Approximate values from a learned model for materials that may not exist.

Formula & Space group & Functional & Remark & Result \\
\hline
BeAl$_{4}$S$_{7}$(1 0 -1) & P2$_{1}$, #4 & ML-r²SCAN & - & surface formation energy 0.51 J m-2 \\
a-(Ga$_{2}$O$_{3}$)$_{0.318}$(MgO)$_{0.649}$(Li$_{2}$O)$_{0.034}$ & - & ML-r²SCAN & a learned potential made the glass & static relative permittivity 10.6 \\